Output of a DFT surrogate for real and hypothetical materials (not calculations)

[ML-r2SCAN+rVV10] Na2O(111) with a Sn(100) overlayer (remark: this method failed a lab check): work of separation = 0.45 J/m^2
[ML-r2SCAN+rVV10] Ba(110) on Al2SiO5(001) (andalusite structure) (remark: this method failed a lab check): work of separation = 1.49 J/m^2
[ML-r2SCAN+rVV10] IrO2(100) with an Ag(001) overlayer (remark: this method failed a lab check): work of separation = 1.78 J/m^2
[ML-r2SCAN+rVV10] In(101) on NaTaO3(120) (orthorhombic perovskite structure) (remark: this method failed a lab check): work of separation = 0.38 J/m^2
[ML-r2SCAN+rVV10] Ga-terminated Ti2GaC(0001) with an Al(001) overlayer (remark: this method failed a lab check): work of separation = 2.24 J/m^2
[ML-r2SCAN+rVV10] In(101) on Ti-ended PbTiO3(100) (tetragonal perovskite structure) (remark: this method failed a lab check): work of separation = 0.69 J/m^2
[ML-r2SCAN+rVV10] Ni(111) on Sn-ended Zr2SnC(0001) (211 MAX structure) (remark: this method failed a lab check): work of separation = 3.30 J/m^2
[ML-r2SCAN+rVV10] SrHfO3(001) with an Al(001) overlayer (remark: this method failed a lab check): work of separation = 1.39 J/m^2
[ML-r2SCAN+rVV10] LaOCl(001) with a Fe(110) overlayer (remark: this method failed a lab check): work of separation = 0.65 J/m^2
[ML-r2SCAN+rVV10] CoSi(001) with an Ag(001) overlayer (remark: this method failed a lab check): work of separation = 2.22 J/m^2
[ML-r2SCAN+rVV10] Ag(111) on BaO-ended BaZrO3(001) (cubic perovskite structure) (remark: this method failed a lab check): work of separation = 0.62 J/m^2
[ML-r2SCAN+rVV10] RuAl(110) on Ta2B(101) (CuAl2 structure) (remark: this method failed a lab check): work of separation = 4.63 J/m^2